# ML estimates for known or invented materials (not first-principles results)

When C11H8Cl4Sb3ORe in #2 is calculated with ML-r²SCAN+rVV10, the hole mass is 9 m_e.
When NaSr2MnH6 in Fm-3m is calculated with ML-r²SCAN, the hole mass is 18 m_e.
When Sr8Mn3N9 in P21/c is calculated with ML-r²SCAN, the hole mass is 6 m_e.
We ran ML-r²SCAN, without spin-orbit coupling, averaged at 300 K, over all directions on Sc2TePtS4 in #43 and found that its mean hole mass is 0.7 mₑ.
We ran ML-r²SCAN on CuTlK2F6 in #225 and found that its hole mass is 0.6 m_e.
We ran ML-r²SCAN+U on CaNiCoO9P2 in #6 and found that its hole mass is 4 m_e.
When Ga3Ca3RbK2F18 in #74 is calculated with ML-r²SCAN, the hole mass is 18 m_e.
We ran ML-r²SCAN+rVV10 on ZrO7N2 in #62 and found that its hole mass is 7 m_e.
We ran ML-r²SCAN+rVV10 on MgBaAsI in #166 and found that its hole mass is 1.8 m_e.
We ran ML-r²SCAN+rVV10, averaged at 300 K on Ga2CaSe4 in #62 and found that its mean hole mass is 1.0 mₑ.
We ran ML-r²SCAN+rVV10 on BaKRb3Cl6 in #167 and found that its hole mass is 10 m_e.
We ran ML-r²SCAN+rVV10 on NpSc2Cs2S6 in #12 and found that its hole mass is 12 m_e.